Estimated by a model fitted to DFT

surrogate HSE06 predicts that interstitial K next to interstitial vanadium (V, which isn't a vacancy) in α-quartz SiO2 (P3221) has a binding energy Eb (energy released on pairing) for (K_i–vanadium_i)^{1+} formed from K_i^{1+} + vanadium_i^{0} of 0.51 eV. ML-HSE06 gives the complex formed by a C interstitial defect and C substituting for Se in zinc-blende ZnSe a binding energy Eb (energy released on pairing) for (C_Se–C_i)^{2-} formed from C_Se^{2-} + C_i^{0} of 1.42 eV.